Surrogate-model predictions

* Co(111) [Fm-3m]/AgScSe2(0001) [P-3m1] junction: estimated r2SCAN+rVV10 (remark: this method failed a lab check: work of separation) interfacial work of separation 1.26 J m-2
* Fm-3m Co2FeSi(111) on P-3m1 ZrTe2(0001): estimated r2SCAN+rVV10 interfacial work of separation 1.89 J m-2
* Ga2O3(0001) [R-3c]/ZrO2(001) [P4_2/nmc] junction: estimated r2SCAN+rVV10 interfacial work of separation 1.17 J m-2
* Cr3C2(001) [Pnma]/Cu2HgGeS4(001) [I-42m] junction: estimated r2SCAN+rVV10 (remark: this method failed a lab check: work of separation) interfacial work of separation 2.78 J m-2
* Y(0001)/Si-ended FeSi-type CoSi(111) interface: estimated r2SCAN+rVV10 (remark: this method has passed no lab check, and failed one on pairs that react) interfacial work of separation 3.81 J m-2
* Pt5Se4(001) [P2_1/c]/Au(100) [Fm-3m] junction: estimated r2SCAN+rVV10 interfacial work of separation 1.47 J m-2
* Im-3m Ta(110) on P21/c HfO2(10-1): estimated r2SCAN+rVV10 (remark: this method failed a lab check: work of separation) interfacial work of separation 2.15 J m-2
* PdHg(111) [P4/mmm]/MgSe2(110) [Pa-3] junction: estimated r2SCAN+rVV10 (remark: this method failed a lab check: work of separation) interfacial work of separation 1.39 J m-2